Surrogate-model predictions.

When glassy Si–Sr–O–N (33.2 at.% Si, 8.8 at.% Sr, 23.2 at.% O and 34.8 at.% N) is calculated with ML-r2SCAN+rVV10 (remark: a learned potential made the glass), the density is 3.23 g/cm³. We ran ML-r2SCAN+U on a (10-1)-oriented NaCaMgCrSi4O12 surface (C2) and found that its ionization energy is 6.13 eV. We ran ML-r2SCAN+rVV10 on a (10-17)-oriented Rh2AsO surface (R-3m) and found that its work function is 4.97 eV. We ran ML-r2SCAN+U on KPuO2(CO3) (P6_3/mmc) and found that its mean electron effective mass is 10.7 m_e. When Ni4B3 deposited on AlGaN2(000-1) is calculated with ML-r²SCAN, the interface energy is 1.94 J/m². When Ba2MnO4 (Ibam) is calculated with ML-r2SCAN+U and HSE06, the static dielectric constant is 21.9. We ran ML-r2SCAN with HSE06 band edges on a Sn vacancy in Mg2SnHfN4 (Pmn2_1) (remark: further charges may be stable) and found that its transition level above valence band (+1/0) is 2.00 eV. When MgP2 (Pna21) is calculated with ML-r2SCAN+rVV10, the formation energy is -0.44 eV/atom.